Estimated by a model fitted to DFT

| crystal | symmetry | case | theory | result |
|---|---|---|---|---|
| InP | - | carbon–gallium defect pair (C<sub>P</sub>–Ga<sub>P</sub>) | estimated HSE | pairing energy ((C<sub>P</sub>-Ga<sub>P</sub>) (q = +1) formed from C<sub>P</sub> (q = -1) + Ga<sub>P</sub> (q = +2), positive = bound) 0.98 eV |
| corundum (Al<sub>2</sub>O<sub>3</sub>) | - | hafnium–chlorine defect pair (Hf<sub>Al</sub>–Cl<sub>i</sub>) | ML-estimated HSE | pairing energy (neutral pair from neutral constituents, positive = bound) 3.69 eV |
| ferroelectric orthorhombic HfO<sub>2</sub> | - | potassium substitutional on hafnium adjacent to an interstitial vanadium atom | ML-estimated HSE | pairing energy ((K<sub>Hf</sub>-vanadium<sub>i</sub>) (q = -1) formed from K<sub>Hf</sub> (q = -3) + vanadium<sub>i</sub> (q = +2), positive = bound) 1.7 eV |
| cubic In<sub>2</sub>O<sub>3</sub> | - | lanthanum–nitrogen defect pair (La<sub>In</sub>–N<sub>O</sub>) | estimated HSE | pairing energy ((La<sub>In</sub>-N<sub>O</sub>) (q = +3) formed from La<sub>In</sub> (q = 0) + N<sub>O</sub> (q = +3), positive = bound) 0.17 eV |
| Si | - | silver–cobalt defect pair (Ag<sub>Si</sub>–Co<sub>i</sub>) | ML-predicted HSE | pairing energy (neutral pair from neutral constituents, positive = bound) 1.4 eV |
| tetragonal GeO<sub>2</sub> | - | lithium–vacancy defect pair (Li<sub>Ge</sub>–V<sub>Ge</sub>) | ML-predicted HSE | pairing energy (E<sub>F</sub> = E<sub>v</sub> + E<sub>g</sub>/2, positive = bound) 0.89 eV |
| monoclinic Ga<sub>2</sub>O<sub>3</sub> | - | boron–indium defect pair (B<sub>Ga</sub>–In<sub>Ga</sub>) | surrogate HSE | pairing energy ((B<sub>Ga</sub>-In<sub>Ga</sub>) (q = 0) formed from B<sub>Ga</sub> (q = 0) + In<sub>Ga</sub> (q = 0), positive = bound) 0.16 eV |
| diamond-cubic Ge | Fd-3m | interstitial Cu next to interstitial H | ML-estimated HSE | pairing energy (E<sub>F</sub> = E<sub>v</sub> + E<sub>g</sub>/2, positive = bound) 0.85 eV |
| h-BN | P6<sub>3</sub>/mmc | manganese–oxygen defect pair (Mn<sub>i</sub>–O<sub>i</sub>) | estimated HSE | pairing energy ((Mn<sub>i</sub>-O<sub>i</sub>) (q = +2) formed from Mn<sub>i</sub> (q = +2) + O<sub>i</sub> (q = 0), positive = bound) 1.19 eV |
| wurtzite ZnO | P63mc | Ga on O's site next to interstitial Be | estimated HSE | pairing energy ((Ga<sub>O</sub>-Be<sub>i</sub>) (q = +1) formed from Ga<sub>O</sub> (q = -1) + Be<sub>i</sub> (q = +2), positive = bound) 1.7 eV |
| 2H-WSe<sub>2</sub> | P6<sub>3</sub>/mmc | silicon–vacancy defect pair (Si<sub>W</sub>–V<sub>W</sub>) | ML-predicted HSE | pairing energy (p-type limit, E<sub>F</sub> = E<sub>v</sub>, positive = bound) 0.82 eV |
| C | Fd-3m | S on C's site next to interstitial F | ML-predicted HSE | pairing energy (E<sub>F</sub> = E<sub>v</sub> + E<sub>g</sub>/2, positive = bound) 2.56 eV |
| alpha-SnO | P4/nmm | Te on O's site next to interstitial O | estimated HSE | pairing energy ((Te<sub>O</sub>-O<sub>i</sub>) (q = 0) formed from Te<sub>O</sub> (q = 0) + O<sub>i</sub> (q = 0), positive = bound) 0.21 eV |
| α-quartz SiO2 | P3221 | N on O's site next to Zn on Si's site | surrogate HSE | pairing energy (E<sub>F</sub> = E<sub>v</sub> + E<sub>g</sub>/2, positive = bound) 0.52 eV |
| AlN | - | cadmium–aluminum defect pair (Cd<sub>Al</sub>–Al<sub>i</sub>) | ML-estimated HSE | pairing energy ((Cd<sub>Al</sub>-Al<sub>i</sub>) (q = -2) formed from Cd<sub>Al</sub> (q = -1) + Al<sub>i</sub> (q = -1), positive = bound) 0.21 eV |
| ZrHfO<sub>4</sub> | Pc | gallium–lanthanum defect pair (Ga<sub>Hf</sub>–La<sub>Zr</sub>), chemically ordered alloy | ML-predicted HSE | pairing energy ((Ga<sub>Hf</sub>-La<sub>Zr</sub>) (q = -4) formed from Ga<sub>Hf</sub> (q = -3) + La<sub>Zr</sub> (q = -1), positive = bound) -0.14 eV |
| 3C-SiC | F-43m | As on C's site next to a vacancy of Si | surrogate HSE | pairing energy ((As<sub>C</sub>-V<sub>Si</sub>) (q = 0) formed from As<sub>C</sub> (q = +1) + V<sub>Si</sub> (q = -1), positive = bound) 3.09 eV |
| GaAs | - | potassium–iron defect pair (K<sub>Ga</sub>–Fe<sub>i</sub>) | ML-HSE | pairing energy ((K<sub>Ga</sub>-Fe<sub>i</sub>) (q = +1) formed from K<sub>Ga</sub> (q = 0) + Fe<sub>i</sub> (q = +1), positive = bound) 0.51 eV |
| β-Si<sub>3</sub>N<sub>4</sub> | - | tin–carbon defect pair (Sn<sub>Si</sub>–C<sub>i</sub>) | estimated HSE | pairing energy (neutral pair from neutral constituents, positive = bound) 0.47 eV |
| CdTe | - | chlorine–iodine defect pair (Cl<sub>Te</sub>–I<sub>Te</sub>) | ML-HSE | pairing energy (neutral pair from neutral constituents, positive = bound) -0.13 eV |
| tetragonal TiSrO<sub>3</sub> | - | vacancy–copper defect pair (V<sub>O</sub>–Cu<sub>i</sub>) | ML-estimated HSE | pairing energy ((V<sub>O</sub>-Cu<sub>i</sub>) (q = +4) formed from V<sub>O</sub> (q = +2) + Cu<sub>i</sub> (q = +2), positive = bound) 0.06 eV |
| GaN | - | indium–vacancy defect pair (In<sub>Ga</sub>–V<sub>N</sub>) | estimated HSE | pairing energy ((In<sub>Ga</sub>-V<sub>N</sub>) (q = +1) formed from In<sub>Ga</sub> (q = 0) + V<sub>N</sub> (q = +1), positive = bound) 0.57 eV |
| hexagonal La2O3 | P-3m1 | Nb on La's site next to Te on O's site | ML-estimated HSE | pairing energy (neutral pair from neutral constituents, positive = bound) 1.18 eV |
| 2H-MoS<sub>2</sub> | - | silver–barium defect pair (Ag<sub>Mo</sub>–Ba<sub>Mo</sub>) | ML-estimated HSE | pairing energy ((Ag<sub>Mo</sub>-Ba<sub>Mo</sub>) (q = -2) formed from Ag<sub>Mo</sub> (q = -1) + Ba<sub>Mo</sub> (q = -1), positive = bound) 0.93 eV |
| hafnon (HfSiO<sub>4</sub>) | - | aluminum–copper defect pair (Al<sub>Si</sub>–Cu<sub>Hf</sub>) | estimated HSE | pairing energy (E<sub>F</sub> = E<sub>v</sub> + E<sub>g</sub>/2, positive = bound) -0.53 eV |
| cubic CaF<sub>2</sub> | - | sulfur–fluorine defect pair (S<sub>F</sub>–F<sub>i</sub>) | ML-predicted HSE | pairing energy ((S<sub>F</sub>-F<sub>i</sub>) (q = +2) formed from S<sub>F</sub> (q = +3) + F<sub>i</sub> (q = -1), positive = bound) 3.71 eV |
| ZnGaInO<sub>4</sub> | P2/m | cadmium–sodium defect pair (Cd<sub>Zn</sub>–Na<sub>In</sub>), chemically ordered alloy | ML-HSE | pairing energy ((Cd<sub>Zn</sub>-Na<sub>In</sub>) (q = +1) formed from Cd<sub>Zn</sub> (q = +1) + Na<sub>In</sub> (q = 0), positive = bound) 0.28 eV |
| cuprite Cu<sub>2</sub>O | - | scandium–tin defect pair (Sc<sub>Cu</sub>–Sn<sub>Cu</sub>) | estimated HSE | pairing energy (E<sub>F</sub> = E<sub>v</sub> + E<sub>g</sub>/2, positive = bound) 0.01 eV |
| baddeleyite (ZrO<sub>2</sub>) | - | fluorine–cobalt defect pair (F<sub>O</sub>–Co<sub>i</sub>) | ML-estimated HSE | pairing energy ((F<sub>O</sub>-Co<sub>i</sub>) (q = +2) formed from F<sub>O</sub> (q = +1) + Co<sub>i</sub> (q = +1), positive = bound) -0.13 eV |
| rutile SnO2 | P42/mnm | C on O's site next to Zn on Sn's site | ML-HSE | pairing energy ((C<sub>O</sub>-Zn<sub>Sn</sub>) (q = +5) formed from C<sub>O</sub> (q = +6) + Zn<sub>Sn</sub> (q = -1), positive = bound) 4.7 eV |
| MgO | - | phosphorus–vacancy defect pair (P<sub>O</sub>–V<sub>Mg</sub>) | estimated HSE | pairing energy ((P<sub>O</sub>-V<sub>Mg</sub>) (q = -3) formed from P<sub>O</sub> (q = -1) + V<sub>Mg</sub> (q = -2), positive = bound) -0.24 eV |